# ML estimates for materials that may not exist (not calculations)

CaSi/CdZnTe2(110); ML-r2SCAN meta-GGA; interfacial energy γ: -0.85 J/m2
NbPt2/O-terminated diamond(110); ML-r2SCAN meta-GGA; interfacial energy γ: 0.00 J/m2
TaV2/Ge(001); ML-r2SCAN meta-GGA; interfacial energy γ: 0.37 J/m2
NiBi2/GaN(10-10); ML-r2SCAN meta-GGA; interfacial energy γ: 1.50 J/m2